## U₇In₂Te₂ (Imm2)
ML-r²SCAN results
bulk/shear modulus ratio: 1.89

## Cs₂YSbTe₄ (P2/m)
ML-r2SCAN+rVV10 results
estimated minimum direct band gap: 1.50 eV

## BaV(PO₄)₂ (P1̄)
ML-HSE06 results
birefringence δ: 0.119

## Eu6RuIr12 (R-3)
ML-r²SCAN results
mean phonon frequency: 109 1/cm

## CuPt₃Si₂ (P6/mmm)
ML-r²SCAN results
root-mean-square Fermi velocity: 7.59 ×10⁵ m/s

## Mn4ZnAgC2 (P-6m2)
ML-r²SCAN results
elastic stiffness constant C44: 67.2 GPa

## NaBaSbS₃ (P2₁/c)
ML-r2SCAN+rVV10 results
effective mass of holes in the c direction: 1.10 mₑ

## AcBeGeH (P3m1)
ML-r²SCAN results
effective mass of holes in the c direction: 0.94 mₑ

## Mg3Ag3Pt2 (C2/m)
ML-r²SCAN results
unscreened plasma energy (minimum over polarisation directions): 5.88 eV

## MgRh3Al2 (P4/mmm)
ML-r²SCAN results
unscreened plasma energy (minimum over polarisation directions): 4.85 eV

## YMn₄Si₆ (I4̄2m)
ML-r²SCAN results
electrical resistivity times electron MFP: 75 ×10⁻¹⁶ Ω m²

## Ni₃(CO₃)₂ (P1̄), calculated at 300 K
ML-r2SCAN+rVV10 results
phonon thermal diffusivity Dph: 2.76 mm²/s

## TlLiBeCl₄ (P2₁/m)
ML-r2SCAN+rVV10 results
E(VB) − E(VB−1): 0.019 eV

## CaV₂O₄ (Pbcm)
ML-r²SCAN results
ε_ionic: 8.3

## YbMgSn (P6̄2m)
ML-r²SCAN results
imaginary dielectric function ε2 (interband only) at 1.25 eV: 14.8

## NiInP (F4̄3m)
ML-r²SCAN results
fraction of incident sunlight absorbed by an opaque specimen: 46.5 %